Formula & Method & n-type SBH [eV] \\
\hline
Pb(111) on GeO2(101) (rutile structure) & ML-r2SCAN+rVV10 with HSE06 band edges & 0.5 \\
ZnGa2O4(001) covered by Sr(111) & ML-r2SCAN+rVV10 with HSE06 band edges & 0.0 \\
LiF(001) covered by CuZn(110) & ML-r2SCAN+rVV10 with HSE06 band edges & 6.3 \\
Na2O(110) covered by Rh(111) & ML-r2SCAN+rVV10 with HSE06 band edges & 1.1 \\
Ni(111) on ZnF2(100) (rutile structure) & ML-r2SCAN+rVV10 with HSE06 band edges & 1.9 \\
Sr-terminated SrZrO3(101) covered by Sr(001) & ML-r2SCAN+rVV10 with HSE06 band edges & 0.6 \\
CaTiO3(100) covered by Au(001) & ML-r2SCAN+rVV10 with HSE06 band edges & 0.6 \\
SrHfO3(001) covered by Co(0001) & ML-r2SCAN+rVV10 with HSE06 band edges & 2.0 \\
WO3(−101) covered by Pt3Sn(111) & ML-r2SCAN+rVV10 with HSE06 band edges & 0.1 \\
Zn(0001) on La2SiO5(−101) (X1 oxyorthosilicate structure) & ML-r2SCAN+rVV10 with HSE06 band edges & 2.7 \\
Mg2SiO4(100) covered by TiN(001) & ML-r2SCAN+rVV10 with HSE06 band edges & 2.1 \\
Sr-terminated SrZrO3(101) covered by Sb(0001) & ML-r2SCAN+rVV10 with HSE06 band edges & 3.1 \\
SrO(110) covered by Pd(111) & ML-r2SCAN+rVV10 with HSE06 band edges & 2.4 \\
Mg2SiO4(100) covered by Ni(001) & ML-r2SCAN+rVV10 with HSE06 band edges & 3.3 \\
CaZrO3(001) covered by Cu(111) & ML-r2SCAN+rVV10 with HSE06 band edges & 1.9 \\
NaTaO3(010) covered by Cu(001) & ML-r2SCAN+rVV10 with HSE06 band edges & 0.4 \\
BaF2(111) covered by CoAl(110) & ML-r2SCAN+rVV10 with HSE06 band edges & 3.0 \\
Bi(0001) on SiO2(100) (rutile structure) & ML-r2SCAN+rVV10 with HSE06 band edges & 2.0 \\
BaO-terminated BaZrO3(001) covered by Mo(110) & ML-r2SCAN+rVV10 with HSE06 band edges & 1.0 \\
AlPO4(10−12) covered by Nb(110) & ML-r2SCAN+rVV10 with HSE06 band edges & 2.7 \\
corundum-type In2O3(01−12) covered by Ga(010) & ML-r2SCAN+rVV10 with HSE06 band edges & -0.4 \\
Cu(111) on Ga2O3(11−20) (corundum structure) & ML-r2SCAN+rVV10 with HSE06 band edges & 0.8 \\
AgMg(110) on YF3(111) (β-YF3 structure) & ML-r2SCAN+rVV10 with HSE06 band edges & 3.0 \\
Sr-terminated SrHfO3(010) covered by Pb(111) & ML-r2SCAN+rVV10 with HSE06 band edges & 2.8 \\